Surrogate-model predictions

Task: estimate the ML-estimated r2SCAN+rVV10 result for Pm-3m FeCo(110) on Pnma YScO3(001) (remark: this method failed a lab check: work of separation).
Answer: W<sub>sep</sub> 1.79 J m-2

Q: What does ML-estimated r2SCAN+rVV10 give for Au(111) on WC-ended W2C(110) (ζ-Fe2N structure) (remark: this method has passed no lab check, and failed one on pairs that react)?
A: The W<sub>sep</sub> is 2.79 J m-2.

Q: What does ML-estimated r2SCAN+rVV10 give for a film of hexagonal Ti(0001) on trigonal Mg<sub>4</sub>Ta<sub>2</sub>O<sub>9</sub>(0001) (remark: this method failed a lab check: work of separation)?
A: The W<sub>sep</sub> is 2.26 J m-2.

Q: What does ML-estimated r2SCAN+rVV10 give for a film of rock-salt ThSe(100) on hexagonal Co(10-10)?
A: The W<sub>sep</sub> is 3.17 J m-2.

Task: estimate the ML-estimated r2SCAN+rVV10 result for a film of cubic Co<sub>2</sub>MnSi(111) on rock-salt InTe(111).
Answer: W<sub>sep</sub> 2.34 J m-2

Task: estimate the ML-estimated r2SCAN+rVV10 result for a film of cubic Mg<sub>3</sub>NF<sub>3</sub>(100) on monoclinic BiSe<sub>2</sub>(100).
Answer: W<sub>sep</sub> 0.61 J m-2

Task: estimate the ML-estimated r2SCAN+rVV10 result for a film of orthorhombic NiSi(011) on tetragonal TaP(103).
Answer: W<sub>sep</sub> 2.25 J m-2

Task: estimate the ML-estimated r2SCAN+rVV10 result for a film of rhombohedral MoS<sub>2</sub>(0001) on tetragonal AlGaAs<sub>2</sub>(100) [zincblende (110)].
Answer: W<sub>sep</sub> 0.24 J m-2

Q: What does ML-estimated r2SCAN+rVV10 give for a film of tetragonal W<sub>2</sub>B(001) on tetragonal Cr<sub>5</sub>B<sub>3</sub>(001)?
A: The W<sub>sep</sub> is 7.76 J m-2.

Q: What does ML-estimated r2SCAN+rVV10 give for a film of hexagonal Zr(0001) on cubic Nb<sub>3</sub>Sn(100)?
A: The W<sub>sep</sub> is 3.68 J m-2.

Q: What does ML-estimated r2SCAN+rVV10 give for a film of wurtzite CuI(10-10) on monoclinic GeS<sub>2</sub>(001)?
A: The W<sub>sep</sub> is 0.16 J m-2.

Q: What does ML-estimated r2SCAN+rVV10 give for a film of rutile IrO<sub>2</sub>(110) on AlB2-type YSi<sub>2</sub>(10-10)?
A: The W<sub>sep</sub> is 3.45 J m-2.